Estimates, from a fitted model

For each compound: ML-estimated hardness [GPa]; ML-estimated ΔH_f [eV atom⁻¹]; ML-estimated melting point [K]; ML-estimated atomic volume [Å³]; ML-estimated highest phonon frequency [cm⁻¹]
Rb<sub>1.95</sub>ZnGe<sub>0.37</sub>Si<sub>0.576</sub>In<sub>0.064</sub>Se<sub>4</sub>: 1.53, -1.03, 1034, 29.8, 440
Si2PtTb: 6.3, -1.01, 1900, 17.72, 400
Y<sub>3</sub>Zn<sub>6</sub>Mo<sub>2</sub>N<sub>11</sub>: 9.5, -0.76, 1673, 13.20, 860
ordered HgGe<sub>0.5</sub>Si<sub>0.5</sub>As<sub>2</sub>: 3.61, -0.05, 904, 23.9, 400
rhombohedral Ge<sub>2</sub>Nb<sub>5</sub> (R-3m): 10.0, -0.35, 2202, 17.09, 240
ZnGe<sub>6</sub>Pt<sub>4</sub>: 6.4, -0.40, 1097, 17.00, 250
FeSb<sub>1.8</sub>Bi<sub>0.2</sub>O<sub>4</sub>: 2.72, -1.47, 1092, 15.55, 730
rhombohedral EuCu<sub>4</sub>Sb<sub>2</sub> (R-3m): 2.68, -0.36, 1157, 18.83, 200